{"formula": "orthorhombic Ca2ZnAsP", "sg": "Cmc21", "xc": "ML-DFT-r2SCAN", "vibrational part of the static dielectric constant": 7.6}
{"formula": "trigonal AlZrIrO6", "sg": "P-31c", "xc": "ML-DFT-r2SCAN", "ΔEf with SOC [eV per atom]": -2.41}
{"formula": "triclinic S13H15ClMoO3", "sg": "P-1", "xc": "ML-r2SCAN+rVV10", "valence-band density-of-states effective mass [m0]": 7.7}
{"formula": "tetragonal RbRhO4", "sg": "I41/a", "xc": "ML-r2SCAN shifted to the HSE06 gap", "direct optical absorption onset E_onset at 1 μm⁻¹ [eV]": 2.46}
{"formula": "triclinic Hf7TiZn6Pd21Pt14", "sg": "P-1", "xc": "ML-DFT-r2SCAN", "ħω_p (intraband, unscreened) [eV]": 3.10}
{"formula": "monoclinic C9H14Cl4O3", "sg": "Pc", "xc": "ML-r2SCAN with spin–orbit coupling", "SOC-induced conduction-band spin splitting [meV]": 0.0}
{"formula": "Rb2TiF5", "sg": "Pnma", "case": "(101) surface", "xc": "ML-r2SCAN+U", "filled surface-state position with respect to the VB maximum [eV]": 0.335}
{"formula": "TaGe2 on O-terminated diamond(111)", "xc": "ML-r2SCAN with HSE06 band edges", "remark": "this method failed a lab check", "barrier height ΦBp [eV]": 1.89}